Predictions of a model fitted to DFT for real and hypothetical materials (not first-principles results):

When Ba3ThSe7 [Imm2] is calculated with ML-HSE06, the estimated band gap is 1.88 eV. When the PtS2 monolayer/AuAl2 (111) interface is calculated with ML-r2SCAN+rVV10, the unrelaxed work of separation is 1.14 J/m². We ran ML-r2SCAN+rVV10 on amorphous Ge19Si14.3O66.7 (remark: a learned potential made the glass) and found that its formation energy is -2.26 eV/atom. When AgGa5Ti2O12 [Pbam] is calculated with ML-r2SCANh, the estimated band gap is 3.15 eV. When CuInSe2 (110) covered by Sr2Si (001) is calculated with ML-r2SCAN+rVV10 (remark: this method failed a lab check), the work of separation is 1.36 J/m². When Zn3HfO5 [I4/mcm] is calculated with ML-G0W0 with spin-orbit coupling, the estimated band gap is 3.70 eV. When AlCu3Sn3O11 [Amm2] is calculated with ML-r2SCAN+rVV10, the bulk modulus is 202 GPa. When C19H15FeNO3 [P-1] is calculated with ML-HSE06, the estimated band gap is 3.47 eV.